orthorhombic Ir₂Zr₂Zn (space group Immm, No. 71) by ML-r2SCAN -> interband imaginary permittivity ε″ at 0.75 eV 41.5
Hf2B (space group I4/mcm) by ML-r2SCAN -> interband imaginary permittivity ε″ at 0.75 eV 41.1
orthorhombic Mn₈Ga₃Zr₃ (space group Immm, No. 71) by ML-r2SCAN -> interband imaginary permittivity ε″ at 0.75 eV 47.3
orthorhombic PtTi₂La₆ (space group Immm, No. 71) by ML-r2SCAN -> interband imaginary permittivity ε″ at 0.75 eV 68
tetragonal SnCr₂Ti₃ (space group P4/mmm, No. 123) by ML-r2SCAN -> interband imaginary permittivity ε″ at 0.75 eV 31.3
monoclinic Rh₂Pt₂Cu₃Mg₄ (space group Cm, No. 8) by ML-r2SCAN -> interband imaginary permittivity ε″ at 0.75 eV 50.7
monoclinic Sn₂Zn₆As₄S₃ (space group C2/m, No. 12) by ML-r2SCAN -> interband imaginary permittivity ε″ at 0.75 eV 2.02
hexagonal Ni₂Ag₃Ca₃ (space group P6̄2m, No. 189) by ML-r2SCAN -> interband imaginary permittivity ε″ at 0.75 eV 36.9
HoCr2B6 (space group Immm) by ML-r2SCAN -> interband imaginary permittivity ε″ at 0.75 eV 41.3
tetragonal La₆Ni₇P₁₂Ir₉Pt₂ (space group P4̄m2, No. 115) by ML-r2SCAN -> interband imaginary permittivity ε″ at 0.75 eV 32.1
monoclinic InRh₃Ge (space group P2₁/m, No. 11) by ML-r2SCAN -> interband imaginary permittivity ε″ at 0.75 eV 48.6
rhombohedral Y₈Ge₃PSe₄ (space group R3̄m, No. 166) by ML-r2SCAN -> interband imaginary permittivity ε″ at 0.75 eV 1.95
tetragonal S₂Pd₂Sb (space group P4/mbm, No. 127) by ML-r2SCAN -> interband imaginary permittivity ε″ at 0.75 eV 23.1
monoclinic ZnCo₃Ge₁₂Mo₈ (space group Cm, No. 8) by ML-r2SCAN -> interband imaginary permittivity ε″ at 0.75 eV 29.9
monoclinic PtY₄TeSe₂ (space group P2/m, No. 10) by ML-r2SCAN+rVV10 -> interband imaginary permittivity ε″ at 0.75 eV 26.3
cubic RuAgNiEu (space group F4̄3m, No. 216) by ML-r2SCAN -> interband imaginary permittivity ε″ at 0.75 eV 55
tetragonal Pt₂AgPdLa (space group I4̄m2, No. 119) by ML-r2SCAN+rVV10 -> interband imaginary permittivity ε″ at 0.75 eV 32.4
trigonal Np₂N₂Nb (space group P3̄m1, No. 164) by ML-r2SCAN -> interband imaginary permittivity ε″ at 0.75 eV 40.0
orthorhombic Ga₄CoCa (space group Pmma, No. 51) by ML-r2SCAN -> interband imaginary permittivity ε″ at 0.75 eV 17.3
rhombohedral Al₂PtSr (space group R3̄m, No. 166) by ML-r2SCAN -> interband imaginary permittivity ε″ at 0.75 eV 25.2
tetragonal Rh₅MnV₄ (space group P4/mmm, No. 123) by ML-r2SCAN -> interband imaginary permittivity ε″ at 0.75 eV 48.1
orthorhombic Ag₂Zn₂TiGe (space group Pma2, No. 28) by ML-r2SCAN -> interband imaginary permittivity ε″ at 0.75 eV 39.8
orthorhombic Ag₂YSb (space group Pccm, No. 49) by ML-r2SCAN -> interband imaginary permittivity ε″ at 0.75 eV 19.6
Ba6Si2IrPd (space group Fm-3m) by ML-r2SCAN -> interband imaginary permittivity ε″ at 0.75 eV 12.8
orthorhombic Mo₃Ag₄TiLi₁₂Sr₂₀ (space group Pmmm, No. 47) by ML-r2SCAN -> interband imaginary permittivity ε″ at 0.75 eV 42.4
orthorhombic Al₅ZnSc₆ (space group Cmmm, No. 65) by ML-r2SCAN -> interband imaginary permittivity ε″ at 0.75 eV 6.4
orthorhombic Ga₂La₃Se (space group Immm, No. 71) by ML-r2SCAN+rVV10 -> interband imaginary permittivity ε″ at 0.75 eV 28.3
CaPd5Ni2 (space group Immm) by ML-r2SCAN -> interband imaginary permittivity ε″ at 0.75 eV 52
monoclinic TaCuLa₂ (space group P2₁/m, No. 11) by ML-r2SCAN -> interband imaginary permittivity ε″ at 0.75 eV 60
trigonal AgCs₂ (space group P3̄m1, No. 164) by ML-r2SCAN -> interband imaginary permittivity ε″ at 0.75 eV 7.8
orthorhombic Ca₂TeCu₂Zn₂W₄ (space group Immm, No. 71) by ML-r2SCAN -> interband imaginary permittivity ε″ at 0.75 eV 21.7
hexagonal V₆ZrP₄ (space group P6̄m2, No. 187) by ML-r2SCAN -> interband imaginary permittivity ε″ at 0.75 eV 53